Estimated by a model fitted to DFT

Compound  Functional  Remark  Work of interfacial separation [J/m²]
C2/m TaTe2(20-1) on Fm-3m NaI(100)  surrogate r2SCAN+rVV10  this method failed a lab check: work of separation  0.22
Pm-3m SrTiO3(110) on Imma Zn2SnO4(101) [spinel (111)]  surrogate r2SCAN+rVV10  -  1.46